{"compound": "GaSb–In0.375Ga0.625As0.3125Sb0.6875 heterointerface (substrate: GaAs(110))", "method": "ML-HSE06+SOC", "remark": "this method failed a lab check", "conduction-band offset (In0.375Ga0.625As0.3125Sb0.6875 minus GaSb) [eV]": -0.2}
{"compound": "Al0.9375Ga0.0625As0.4375Sb0.5625/In0.1875Al0.8125As0.9375Sb0.0625 on In0.125Al0.875Sb(001)", "method": "ML-HSE06+SOC", "remark": "this method failed a lab check", "conduction-band offset (In0.1875Al0.8125As0.9375Sb0.0625 minus Al0.9375Ga0.0625As0.4375Sb0.5625) [eV]": -0.2}
{"compound": "In0.125Ga0.875As/In0.875Al0.125As on InP(001)", "method": "ML-HSE06+SOC", "remark": "this method failed a lab check", "conduction-band offset (In0.875Al0.125As minus In0.125Ga0.875As) [eV]": -0.1}
{"compound": "In0.0625Al0.9375P0.9375Sb0.0625–Ge heterointerface (substrate: ZnSe(001))", "method": "ML-HSE06+SOC", "remark": "this method failed a lab check", "conduction-band offset (Ge minus In0.0625Al0.9375P0.9375Sb0.0625) [eV]": 0.3}
{"compound": "GaAs0.5625Sb0.4375–Cd0.25Mg0.75S heterointerface (substrate: GaAs(001))", "method": "ML-HSE06+SOC", "remark": "this method failed a lab check", "conduction-band offset (Cd0.25Mg0.75S minus GaAs0.5625Sb0.4375) [eV]": 0.1}
{"compound": "AlP–Al0.0625Ga0.9375As0.75Sb0.25 heterointerface (substrate: GaSb(110))", "method": "ML-HSE06+SOC", "remark": "this method failed a lab check", "conduction-band offset (Al0.0625Ga0.9375As0.75Sb0.25 minus AlP) [eV]": -0.2}
{"compound": "InP/Cd0.375Mg0.625S0.75Se0.125Te0.125 on AlP0.3125Sb0.6875(001)", "method": "ML-HSE06+SOC", "remark": "this method failed a lab check", "conduction-band offset (Cd0.375Mg0.625S0.75Se0.125Te0.125 minus InP) [eV]": 0.4}
{"compound": "GaSb–In0.1875Ga0.8125P0.125Sb0.875 heterointerface (substrate: GaSb(110))", "method": "ML-HSE06+SOC", "remark": "this method failed a lab check", "conduction-band offset (In0.1875Ga0.8125P0.125Sb0.875 minus GaSb) [eV]": -0.2}
{"compound": "Zn0.5625Cd0.4375Se–Cd0.6875Mg0.3125S heterointerface (substrate: GaSb(110))", "method": "ML-HSE06+SOC", "remark": "this method failed a lab check", "conduction-band offset (Cd0.6875Mg0.3125S minus Zn0.5625Cd0.4375Se) [eV]": 0.2}
{"compound": "Si0.125Ge0.875/Si0.96875Sn0.03125 on Sn0.5Ge0.5(001)", "method": "ML-HSE06+SOC", "remark": "this method failed a lab check", "conduction-band offset (Si0.96875Sn0.03125 minus Si0.125Ge0.875) [eV]": -0.4}
{"compound": "Si0.3125Ge0.6875–Ge0.9375Sn0.0625 heterointerface (substrate: Ge(110))", "method": "ML-HSE06+SOC", "remark": "this method failed a lab check", "conduction-band offset (Ge0.9375Sn0.0625 minus Si0.3125Ge0.6875) [eV]": 0.0}
{"compound": "Zn0.75Mg0.25Te/AlAs0.3125Sb0.6875 on GaSb(110)", "method": "ML-HSE06+SOC", "remark": "this method failed a lab check", "conduction-band offset (AlAs0.3125Sb0.6875 minus Zn0.75Mg0.25Te) [eV]": -0.2}
{"compound": "In0.125Al0.875As0.0625P0.9375–Si0.53125Ge0.46875 heterointerface (substrate: Si(110))", "method": "ML-HSE06+SOC", "remark": "this method failed a lab check", "conduction-band offset (Si0.53125Ge0.46875 minus In0.125Al0.875As0.0625P0.9375) [eV]": 0.1}
{"compound": "Si0.625Ge0.375–Cd0.25Mg0.75S0.4375Se0.5625 heterointerface (substrate: InP(001))", "method": "ML-HSE06+SOC", "remark": "this method failed a lab check", "conduction-band offset (Cd0.25Mg0.75S0.4375Se0.5625 minus Si0.625Ge0.375) [eV]": 0.6}
{"compound": "In0.625Ga0.375As–In0.8125Al0.1875P heterointerface (substrate: GaAs0.3125Sb0.6875(001))", "method": "ML-HSE06+SOC", "remark": "this method failed a lab check", "conduction-band offset (In0.8125Al0.1875P minus In0.625Ga0.375As) [eV]": 0.7}
{"compound": "Si0.09375Ge0.90625/Si0.6875Ge0.3125 on Si(001)", "method": "ML-HSE06+SOC", "remark": "this method failed a lab check", "conduction-band offset (Si0.6875Ge0.3125 minus Si0.09375Ge0.90625) [eV]": -0.2}